Estimated by a model fitted to DFT

{"formula": "zinc-blende InP", "case": "gallium in place of one phosphorus atom beside a chlorine atom occupying a phosphorus site", "xc": "surrogate HSE06", "charge-conserving binding energy for Cl_P(+2) + Ga_P(-2) → Cl_P–Ga_P(0) [eV]": 1.22}